Compound & Symmetry & Functional & Remark & Result \\
\hline
a-Zr$_{0.47}$Ta$_{0.4}$Al$_{0.13}$O$_{2.135}$ & - & ML-r²SCAN with HSE06's shift & a learned potential made the glass; this method failed a lab check & estimated Tauc gap 4.87 eV \\
TaRuB2 & Pnma & ML-r²SCAN & - & plasma frequency 3.03 eV \\